Surrogate-model predictions for materials that may not exist (not first-principles results).

Q: What does ML-HSE give for Ba₁₀Cu₃Ni₂Te₅O₃₀ in P6̄c2?
A: The electronic permittivity is 3.8.

Task: estimate the ML-r²SCAN result for the interface between Ru₃Zn and a-SiO₂ (remark: a learned potential made the glass).
Answer: unrelaxed work of separation 0.6 J/m²

Q: What does ML-r2SCAN+rVV10 give for MgCd₂Ga₁₂Sb₁₂S₃ in Pbam?
A: The hole mass is 0.3 m_e.

Q: What does ML-r2SCAN+U give for Na₂SrF₈ in C2/m?
A: The mean electron mass is 5 electron masses.